At the ML-r2SCAN+rVV10 level, BeCu₂Ga₄NiS₁₀ [P1, No. 1] shows a predicted minimum direct energy gap of 0.5 eV. According to ML-r2SCAN+rVV10, Ca3GeI3 [I4132] has a 44 component of the elastic stiffness tensor in Voigt notation of 12 GPa. At the ML-r2SCAN shifted to the HSE06 gap level, Cu₃KNa₈O₈Pt₄ [P1̄, No. 2] shows a birefringence in the long-wavelength limit of 0.4. At the ML-r²SCAN level, YbPtSb [F-43m] shows an ε2 at 5 eV excluding the intraband (Drude) term of 9.